Estimates, from a fitted model

For each compound: ML-estimated indentation hardness [GPa]; ML-estimated volume modulus [GPa]
Si₃NGa₃ = 7.6 90
SrYCuO3 = 5.6 100
Hf5CuGe3 = 5.9 140
aluminum tantalum selenide AlTaSe₄ = 2.21 32
Zn₃Ga₂Si₆O₁₈ = 9.6 140
ErTi₁₀Co₆Rh₃ intermetallic = 6.5 160
rubidium nitride RbN₁₀ [Im3̄] = 1.09 15
Ti₀.₄₁Cr₀.₅₉ intermetallic = 6.5 160
S₅Cl₃ = 0.52 8
SCu₂Ge₂ = 3.56 80
CaNi(OH)₄·H₂O = 2.43 51
CeFe2Si2 = 7.9 110
VNbTaAuZrC₅ [Fm3̄m] = 14.7 240
ZnHf₂ intermetallic [I4/mmm] = 2.83 110
dysprosium chromium silicide DyCr₂Si₂ = 6.1 110
potassium niobium silver selenide K₃Nb₂AgSe₁₂ = 1.28 21
Ta2SnC = 4.41 200
BaNb₂CoSi₂C = 8.9 120
Ru₀.₂₂₂₅Ni₀.₆₆₇₅Os₀.₀₈Ir₀.₀₃As₂ = 7.9 150
neodymium yttrium oxide Nd₃Y₅O₁₂ = 8.0 150
Ge3Ir5 = 8.0 250
cerium antimonide CeSb₃ = 1.91 59
Sm₃ErB₄O₁₂ = 8.3 150
Ni₁.₀₄B₁.₄₄₇₅Si₀.₄₈₂₅ = 15.4 220